Rough figures, taken from calculations and perturbed at random

Calculations on As substituting for Si adjacent to the C monovacancy in 4H-SiC in P63mc with approximate HSE06 yield a fixed-charge binding energy (q = +1) of 1.33 eV.
Calculations on the Ge vacancy and the F-on-O substitution side by side in rutile GeO2 in P42/mnm with approximate HSE06 (remark: F_O–v_Ge can rearrange into a lower defect; v_Ge can rearrange into a lower defect) yield a binding energy (positive if they attract) (F_O(+1) + v_Ge(-3) → F_O–v_Ge(-2)) of 2.21 eV.
Calculations on a single Cu interstitial adjacent to Ca on the Al sublattice in α-Al2O3 in R-3c with approximate HSE06 yield a binding energy in the neutral charge state of 7.64 eV.
With approximate HSE06, we obtain for a vacant Zn site adjacent to N substituting for O in crystalline InGaZnO4, with Ga and Zn ordered in rows (remark: N_O–v_Zn can rearrange into a lower defect) a binding energy (positive if they attract) (N_O(0) + v_Zn(-2) → N_O–v_Zn(-2)) of 0.33 eV.
With approximate HSE06, we obtain for a nearest-neighbor pair of a hydrogen atom at an interstitial site and a hydrogen interstitial in cuprite Cu2O a charge-neutral pair binding energy of 0.88 eV.
With approximate HSE06, we obtain for the N-on-O substitution and Y at a site normally held by Zr side by side in Hf0.5Zr0.5O2 in hafnia's polar orthorhombic form, with Hf and Zr in alternate (001) planes a binding energy (attraction positive) for N_O(+2) + Y_Zr(-1) → N_O–Y_Zr(+1) of 0.22 eV.
Calculations on a nearest-neighbor pair of S at a N site and Be replacing a B atom in zinc-blende BN with approximate HSE06 yield a binding energy when E_F lies at mid-gap of 0.94 eV.
Calculations on the V_O-V_O pair in bixbyite In2O3 with approximate HSE06 yield an equilibrium binding energy at the host's own trapped hole's level of -1.12 eV.
Calculations on the O interstitial and Se substituting for Si side by side in silicon with approximate HSE06 yield an energy lowering upon pairing, Se_Si(+1) + O_i(0) → Se_Si–O_i(+1) of 0.44 eV.
With approximate HSE06, we obtain for a nearest-neighbor pair of a vacant zirconium site and a V_O vacancy in monoclinic ZrO2 in P21/c (remark: the host may rearrange around v_O–v_Zr(+1); the host may rearrange around v_Zr(-1); v_Zr can rearrange into a lower defect) an energy lowering upon pairing, v_O(+2) + v_Zr(-1) → v_O–v_Zr(+1) of 1.62 eV.
Calculations on a F_i interstitial beside a sodium atom occupying a calcium site in fluorite CaF2 with approximate HSE06 yield a Fermi-level-dependent binding energy at the conduction band's bottom of 0.03 eV.
Calculations on substitutional B on the Si site in the first coordination shell of an extra K atom between lattice sites in low quartz (SiO2) with approximate HSE06 yield a binding energy (positive if they attract) (B_Si(-1) + K_i(+1) → B_Si–K_i(0)) of 1.84 eV.
Calculations on Sn on In's site next to a vacancy of P in zinc-blende InP with approximate HSE06 yield a complex binding energy with E_F at the valence band's top of -0.42 eV.
Calculations on the Ca_Ga-N_O pair in β-Ga2O3 with approximate HSE06 yield a fixed-charge binding energy (q = -2) of -1.05 eV.
With approximate HSE06, we obtain for Nb on Hf's site next to a vacancy of O in monoclinic HfO2 an association energy for Nb_Hf(+1) + v_O(+2) → Nb_Hf–v_O(+3) of -0.26 eV.
Calculations on a Mg_Zn substitution paired with the Zn vacancy in wurtzite ZnO with approximate HSE06 yield a complex binding energy for total charge -2 of 0.44 eV.
Calculations on a complex of F at a site normally held by O and a single F atom replacing O at nearest-neighbour separation in B1 MgO with approximate HSE06 yield a binding energy (positive if they attract) (F_O(+1) + F_O(+1) + 2 e⁻ → F_O–F_O(0)) of 0.2 eV.
Calculations on Mo substituting for W next to N at a S site in bulk 2H-WS2 with approximate HSE06 yield a binding energy (positive if they attract) (Mo_W(0) + N_S(0) → Mo_W–N_S(0)) of 0.09 eV.
With approximate HSE06, we obtain for F on S's site next to Nb on Mo's site in bulk 2H-MoS2 a defect-pair binding energy for F_S(+1) + Nb_Mo(-1) → F_S–Nb_Mo(0) of 1.14 eV.
Calculations on Si at a site normally held by Sc with N substituting for O as its nearest neighbour in bixbyite Sc2O3 with approximate HSE06 yield a fixed-charge binding energy (q = -2) of 0.25 eV.
Calculations on a nearest-neighbor pair of a Li_i interstitial and zinc substituting for gallium in zinc-blende GaAs in F-43m with approximate HSE06 yield a pair binding energy for a Fermi level at mid-gap of 0.34 eV.
With approximate HSE06, we obtain for a complex of F at an O site and Zr on the Y site in bixbyite Y2O3 a binding energy associated with F_O(-1) + Zr_Y(+1) → F_O–Zr_Y(0) of 0.18 eV.
Calculations on the 1NN complex of one In atom in place of a host Ge atom with In at a site normally held by Ge in germanium with approximate HSE06 yield a binding energy associated with In_Ge(-1) + In_Ge(-1) → In_Ge–In_Ge(-2) of -0.77 eV.
With approximate HSE06, we obtain for Ca on the Al site paired with a H_i interstitial in wurtzite AlN a binding energy (positive if they attract) (between neutral defects) of 3.89 eV.